Predictions of a model fitted to DFT for known or invented materials

Formula	Space group	Case	Functional	Valence band maximum below the vacuum level [eV]
C₆H₈FeO₄	#15	(110) facet, from the bulk band edges	ML-HSE	5.36
Mn₄MgO₆	#83	(111) facet, from the bulk band edges	ML-r2SCAN+U	4.58